amorphous SiO2/HfO2 interface modified by an oxide layer of 75 at.% Li and 25 at.% Nb on a cation basis | ML-DFT (r2SCAN) (remark: a learned potential made the glass; this method failed a lab check; the HfO2 is largely crystalline) | threshold shift -0.805 V
amorphous SiO2/HfO2 interface modified by an oxide layer of 50 at.% Nb and 50 at.% Ho on a cation basis | ML-DFT (r2SCAN) (remark: a learned potential made the glass; this method failed a lab check; the HfO2 is largely crystalline) | threshold shift -0.143 V
amorphous SiO2/HfO2 with an oxide layer of 75% Pm and 25% Ca | ML-DFT (r2SCAN) (remark: a learned potential made the glass; this method failed a lab check; the HfO2 is largely crystalline) | threshold shift -0.666 V
amorphous SiO2/HfO2 interface modified by an oxide layer of 75 at.% Ge and 25 at.% Sr on a cation basis | ML-DFT (r2SCAN) (remark: a learned potential made the glass; this method failed a lab check; the HfO2 is largely crystalline) | threshold shift -0.407 V
amorphous SiO2/HfO2 interface modified by an oxide layer of 50 at.% Ba and 50 at.% Tm on a cation basis | ML-DFT (r2SCAN) (remark: a learned potential made the glass; this method failed a lab check; the HfO2 is largely crystalline) | threshold shift -0.888 V
amorphous SiO2/HfO2 interface modified by an oxide layer of 50 at.% Li and 50 at.% Yb on a cation basis | ML-DFT (r2SCAN) (remark: a learned potential made the glass; this method failed a lab check; the HfO2 is largely crystalline) | threshold shift -0.653 V
amorphous SiO2/HfO2 interface modified by an oxide layer of 75 at.% Cs and 25 at.% Nb on a cation basis | ML-DFT (r2SCAN) (remark: a learned potential made the glass; this method failed a lab check; the HfO2 is largely crystalline) | threshold shift -1.732 V
amorphous SiO2/HfO2 interface modified by an oxide layer of 75 at.% Sn and 25 at.% In on a cation basis | ML-DFT (r2SCAN) (remark: a learned potential made the glass; this method failed a lab check; the HfO2 is largely crystalline) | threshold shift -0.043 V
amorphous SiO2/HfO2 interface modified by an oxide layer of 75 at.% Ba and 25 at.% Nd on a cation basis | ML-DFT (r2SCAN) (remark: a learned potential made the glass; this method failed a lab check; the HfO2 is largely crystalline) | threshold shift -1.200 V
amorphous SiO2/HfO2 interface modified by an oxide layer of 75 at.% Ca and 25 at.% Ge on a cation basis | ML-DFT (r2SCAN) (remark: a learned potential made the glass; this method failed a lab check; the HfO2 is largely crystalline) | threshold shift -0.689 V
amorphous SiO2/HfO2 with an oxide layer of Tl, at 10.9×10¹⁴ cations/cm² | ML-DFT (r2SCAN) (remark: a learned potential made the glass; this method failed a lab check; the HfO2 is largely crystalline) | threshold shift -1.157 V
a-SiO2/a-HfO2 interface with Rb–Y oxide interlayer (cation ratio 50:50, total cation dose 3.6×10¹⁴ cm⁻²) | ML-DFT (r2SCAN) (remark: a learned potential made the glass; this method failed a lab check; the HfO2 is largely crystalline) | threshold shift -1.264 V
amorphous SiO2/HfO2 interface modified by an oxide layer of 50 at.% Ge and 50 at.% Pm on a cation basis | ML-DFT (r2SCAN) (remark: a learned potential made the glass; this method failed a lab check; the HfO2 is largely crystalline) | threshold shift -0.292 V
amorphous SiO2/HfO2 with an oxide layer of 50% Sb and 50% Yb, at 10.9×10¹⁴ cations/cm² | ML-DFT (r2SCAN) (remark: a learned potential made the glass; this method failed a lab check; the HfO2 is largely crystalline) | threshold shift -0.169 V
amorphous SiO2/HfO2 interface modified by an oxide layer of 75 at.% Li and 25 at.% Ca on a cation basis | ML-DFT (r2SCAN) (remark: a learned potential made the glass; this method failed a lab check; the HfO2 is largely crystalline) | threshold shift -0.852 V
a-SiO2/a-HfO2 interface with Tc–Y oxide interlayer (cation ratio 50:50, total cation dose 3.6×10¹⁴ cm⁻²) | ML-DFT (r2SCAN) (remark: a learned potential made the glass; this method failed a lab check; the HfO2 is largely crystalline) | threshold shift -0.296 V